Within ML-r2SCAN+rVV10, Mo(110) on WO2(111) (remark: this method failed a lab check) is found to have a contact angle of 100 degrees. Within ML-r2SCAN+SOC, magnesium zinc aluminum oxide (MgZnAl4O8) (I-4m2, tetragonal) is found to have a valence spin splitting of 0.02 meV.